A fitted model's guesses.

| Compound | Space group | Functional | Result |
|---|---|---|---|
| hexagonal ZrIrSi | P6̄2m | ML-GGA-PBEsol | electron-phonon resistivity at 300 K 95 μΩ cm |
| Pd(001) on MgWO4(010) (wolframite structure) | - | ML-r2SCAN+rVV10 with HSE06 band edges | n-type SBH 1.27 eV |
| rhombohedral LaO₂ | R3m | ML-HSE | predicted E_g 4.56 eV |
| tetragonal Ti₃Te | P4/nmm | ML-GGA-PBEsol | predicted E_g 0.00 eV |